Compound  Space group  System  Functional  Lattice component of thermal diffusivity [mm²/s]
Y4Ti7Cu4RuO26  Pmm2, orthorhombic  evaluated at temperature T = 300 K  ML-r2SCAN  1.00
PtSi2O6  Cmcm, orthorhombic  evaluated at temperature T = 300 K  ML-r2SCAN  15.2
Zn2Ti3O8  C2/m  at 300 K  ML-r2SCAN+U  1.43
Mg2CN3  P-1  at 300 K  ML-r2SCAN  5.3
Cs3VO(SeO3)(O2)2  Cm, monoclinic  evaluated at temperature T = 300 K  ML-r2SCAN  0.368
SiTeO4  Cmcm, orthorhombic  evaluated at temperature T = 300 K  ML-r2SCAN+U  3.14
Na3AlP2  Ibam, orthorhombic  evaluated at temperature T = 300 K  ML-r2SCAN+rVV10  0.90
ScWMoO6  P-31c, trigonal  evaluated at temperature T = 300 K  ML-r2SCAN+U  4.0
GeOF2  C2221, orthorhombic  evaluated at temperature T = 300 K  ML-r2SCAN+rVV10  0.77
C5H5BBrNO2  P21/c, monoclinic  evaluated at temperature T = 300 K  ML-r2SCAN+rVV10  0.92
NbV3Ni2Ge2O12  C2, monoclinic  evaluated at temperature T = 300 K  ML-r2SCAN+U  3.17
RhSbSe4  C2/m  at 300 K  ML-r2SCAN+rVV10  9.3
InSbS4  P2/m, monoclinic  evaluated at temperature T = 300 K  ML-r2SCAN+rVV10  4.8
Al5As3S3  Pmm2, orthorhombic  evaluated at temperature T = 300 K  ML-r2SCAN  14.1
Ge2BeTeO8  Cmmm, orthorhombic  evaluated at temperature T = 300 K  ML-r2SCAN+U  11.5
Mg2Pt3Se8  P63mc, hexagonal  evaluated at temperature T = 300 K  ML-r2SCAN+U  4.6